Q: What does ML-r2SCAN+rVV10 with HSE06 band edges give for monolayer SnO on W(110) (remark: this method failed a lab check)?
A: The φBn is 1.75 eV.

Q: What does ML-HSE06 + spin-orbit coupling give for the interface of InGaAs (87.5% In) with InGaP (56.25% In), strained to In0.0625Al0.9375P (110) (remark: this method failed a lab check)?
A: The valence band discontinuity ΔEv (positive if higher in the first layer) is 0.81 eV.

Q: What does ML-GGA-PBEsol give for Nb2SnO [P6_3/mmc]?
A: The electron-phonon resistivity at 300 K is 34.4 μΩ·cm.

Task: estimate the ML-r²SCAN result for CaSnSCl [P-3m1].
Answer: shear modulus μ 10.2 GPa

Task: estimate the ML-HSE06 result for the Ni2Ti4O9F2(10-2) surface [C2/m] (from the bulk band edges).
Answer: E_vac − E_VBM 7.97 eV

Task: estimate the ML-r2SCAN+D3 result for amorphous Se0.71Sb0.17As0.12 (remark: a learned potential made the glass).
Answer: ΔE_form -0.04 eV atom⁻¹

Task: estimate the ML-r²SCAN result for amorphous La0.6Bi0.4O1.5 (remark: a learned potential made the glass).
Answer: low-frequency dielectric constant 23.1

Task: estimate the ML-r2SCAN+rVV10 result for amorphous Si75Mg25 oxynitride with 16% N (remark: a learned potential made the glass).
Answer: per-atom formation energy -2.62 eV atom⁻¹

Task: estimate the ML-r²SCAN result for a NbIr/Si (111) stack, with segregated F.
Answer: interface energy per unit area -0.82 J/m2

Q: What does ML-r²SCAN give for a ScPt/ZnO (0001) stack?
A: The interface energy per unit area is -3.50 J/m2.

Task: estimate the ML-r²SCAN result for Zr10Mn3In10Ir3Pt6 [P-62m].
Answer: K0 138 GPa

Q: What does ML-r²SCAN give for a Ni3Sn4/α-Ga2O3 (0001) stack?
A: The interface energy per unit area is 1.29 J/m2.

Task: estimate the ML-HSE06 + spin-orbit coupling result for the interface of GaAsSb (31.25% Sb) with InAlP (50% In), strained to InP (001) (remark: this method failed a lab check).
Answer: conduction band discontinuity ΔEc (positive if higher in the second layer) 0.29 eV

Task: estimate the ML-r2SCAN+rVV10 result for Hg2Ga2Se4S [P-1].
Answer: effective mass of holes 0.87 m_0

Q: What does ML-r²SCAN give for Ca2Ge3O8 [R-3m]?
A: The effective mass of holes is 3.5 m_0.

Task: estimate the ML-r²SCAN result for La2SiO6 [P2_1/c].
Answer: shear modulus μ 33.6 GPa

Task: estimate the ML-r2SCAN+rVV10 result for Cmcm TiSi2(010) on Pm-3m YAg(110), fit 4 (remark: this method failed a lab check).
Answer: work of separation 3.06 J/m2

Q: What does ML-r2SCAN on a learned potential's paths give for interstitial Cu diffusion in Cu2CoBaS4 [I-42m] (ion charge: 1, path: the easiest)?
A: The migration barrier is 0.19 eV.

Q: What does ML-r²SCAN give for Mg2PaNpO8 [Cmmm]?
A: The electron effective mass is 19.4 m_0.

Task: estimate the ML-r2SCAN+U+rVV10 result for LiV2Br6 [P-31m].
Answer: estimated band gap 0.00 eV

Q: What does ML-r²SCAN give for Cu4Ga2O [P2_1/m]?
A: The shear modulus μ is 35.5 GPa.

Q: What does ML-r²SCAN give for Pd5Al2Sb [I4/mmm]?
A: The formation enthalpy is -0.65 eV atom⁻¹.

Task: estimate the ML-HSE06 result for CaAgCl3 [C2/m].
Answer: estimated band gap 4.63 eV

Task: estimate the ML-GGA-PBEsol result for CuPd2F6 [Pnma].
Answer: estimated band gap 0.37 eV

Task: estimate the ML-HSE06 + spin-orbit coupling result for the interface of AlAsP (81.25% P) with GaAs, strained to GaAs (110) (remark: this method failed a lab check).
Answer: valence band discontinuity ΔEv (positive if higher in the first layer) -0.86 eV

Task: estimate the ML-r²SCAN result for LaSc6Co4Au [Ama2].
Answer: shear modulus μ 28.7 GPa

Task: estimate the ML-HSE06 result for Te-site As in ordered Cd0.75Hg0.25Te [P-43m] (remark: further charges may be stable).
Answer: transition level ε(1-/0) measured from the VBM 0.11 eV

Q: What does an ML model of a learned potential give for amorphous Te0.51Sb0.32Se0.17?
A: The ρ is 5.84 g/cc.

Q: What does ML-HSE06 + spin-orbit coupling give for the interface of InGaAs (81.25% In) with AlAs, strained to AlAs0.5625Sb0.4375 (001) (remark: this method failed a lab check)?
A: The conduction band discontinuity ΔEc (positive if higher in the second layer) is 0.76 eV.

Task: estimate the ML-r²SCAN result for CaPd5In7 [Imm2].
Answer: shear modulus μ 36.4 GPa

Task: estimate the ML-r²SCAN result for La4NiPd3 [Pmm2].
Answer: shear modulus μ 16.0 GPa

Task: estimate the ML-r²SCAN result for crystalline Mo3AlN4 on amorphous ZrO2 (remark: a learned potential made the glass).
Answer: W_sep (unrelaxed) 2.53 J/m2